Calculated results with some random noise added

monoclinic ZrO2 (space group P21/c), Ge on Zr's site next to Ta on Zr's site; approximate DFT-HSE06; complex binding energy (positive = bound) for (Ge_Zr–Ta_Zr)⁻¹ formed from Ge_Zr⁻² + Ta_Zr⁺¹: 0.6 eV
monoclinic HfO2 (space group P21/c), Sn on Hf's site next to interstitial N; approximate DFT-HSE06 (remark: N_i can rearrange into a lower defect); complex binding energy (positive = bound) for (Sn_Hf–N_i)⁺¹ formed from Sn_Hf⁰ + N_i⁺¹: -0.14 eV
4H-SiC (space group P63mc), interstitial H next to interstitial O; approximate DFT-HSE06; complex binding energy (positive = bound) for neutral defects: 1.09 eV
rhombohedral LaAlO3 (space group R-3c), N on O's site next to a vacancy of Al; approximate DFT-HSE06; complex binding energy (positive = bound) for (N_O–V_Al)⁻⁴ formed from N_O⁻¹ + V_Al⁻³: -1.15 eV
β-gallium sesquioxide, fluorine substitutional on oxygen complexed with a germanium substitutional on gallium (F_O–Ge_Ga); approximate DFT-HSE06; complex binding energy (positive = bound) for Fermi level at the host's own trapped hole's level: -0.42 eV
AlN (aluminium nitride), oxygen substitutional on nitrogen complexed with an yttrium substitutional on aluminum (O_N–Y_Al); approximate DFT-HSE06; complex binding energy (positive = bound) for neutral defects: 1.3 eV
c-diindium trioxide, gallium substitutional on indium complexed with the fluorine interstitial (Ga_In–F_i); approximate DFT-HSE06 (remark: Ga_In–F_i(+2) can rearrange into a lower defect; Ga_In–F_i(+1) can rearrange into a lower defect; Ga_In–F_i(+1) is lower with its parts further apart; Ga_In–F_i can rearrange into a lower defect); double donor level (+1/+2) below E_c: 2 eV
SrTiO3 (strontium titanium trioxide) (space group I4/mcm), interstitial gold diffusion, tetragonal, q = +3; approximate DFT-HSE06 (remark: r2SCAN's barrier changed by -0.31 eV from the smaller supercell to the larger, so it may not be converged in the cell's size); E_mig for 3D diffusion: 3.5 eV